These calculated values have been blurred a little, so none is exact

At the approximate HSE06 level, an extra N atom between lattice sites with the H_i defect as its nearest neighbour in monoclinic HfO2 (remark: H_i–N_i can rearrange into a lower defect; N_i can rearrange into a lower defect) shows a binding energy with pair and constituents neutral of 4.21 eV.